Note: every value here is a machine-learned estimate of the named method's result; none was calculated or measured. Some random noise has been added.

In the surrogate HSE06 description of a dopant-vacancy complex of composition C3SnV in silicon, the overall cluster binding energy (all species neutral, positive when more stable than the fully separated parts) is 2.08 eV.
The surrogate HSE06 functional places the association energy (energy released on pairing, with all species neutral) for a single Br atom replacing Si immediately neighbouring interstitial S in SiGe at 2.21 eV.
The table lists the surrogate HSE06 binding energy (separated minus paired, all defects neutral) for the H interstitial as a nearest neighbour of one Ta atom in an interstitial position in silicon as 1.42 eV.
The surrogate HSE06 binding energy for the defect formed when a vacant Si site captures a single Ni interstitial in SiGe, ordered as zinc blende (the real alloy is random) (remark: all defects neutral) is about 3.41 eV.
Q: What is the surrogate HSE06 complex binding energy (sum of the two neutral formation energies minus that of the neutral pair) for a defect pair in germanium with an extra C atom between lattice sites next to substitutional Hf? A: 1.9 eV.
The surrogate HSE06 prediction for the interstitial-to-cluster binding energy of the TeV complex in Si (Fd-3m) after capturing an extra Ta atom between lattice sites (remark: all defects neutral) is 3.0 eV.
With surrogate HSE06, the incremental binding energy (separate cluster and interstitial minus the combined complex, all neutral) for one vanadium atom in an interstitial position held at a monovacancy with two P substituted in its first shell in Ge (Fd-3m) is 3.4 eV.
This section concerns a single Au interstitial and the Pt_Ge substitutional defect side by side in germanium (remark: all defects neutral), whose binding energy in surrogate HSE06 is about 1.08 eV.
Within the surrogate HSE06 approximation, the association energy (energy released on pairing, with all species neutral) for C occupying one Ge site directly beside a single Ru atom replacing Si in SiGe, ordered as zinc blende (the real alloy is random) takes the value 0.64 eV.
The stepwise interstitial binding energy obtained with surrogate HSE06 for the complex formed when Cr at an interstitial site joins a monovacancy with two Ga substituted in its first shell in Si (remark: all defects neutral) is 2.2 eV.
With surrogate HSE06, the neutral binding energy (referenced to the two isolated neutral defects, positive if pairing is favoured) for Cu at a site normally held by Si directly beside Cd substituting for Si in SiGe, ordered as zinc blende (the real alloy is random) is about 0.86 eV.
Based on surrogate HSE06, the interstitial trapping energy for germanium containing a single Na interstitial attached to a single Ga3V defect (remark: all defects neutral) is estimated at 2.0 eV.
The surrogate HSE06 result for the interstitial detachment energy (cost of moving the added interstitial far from the cluster, all species neutral) of the dopant-decorated vacancy CV in Ge (Fd-3m) with an extra Al atom between lattice sites attached is 6.2 eV.
The value we adopt for the surrogate HSE06 binding energy (separated minus paired, all defects neutral) of an interstitial Cl atom adjacent to Sr substituting for Ge in germanium is 1.78 eV.
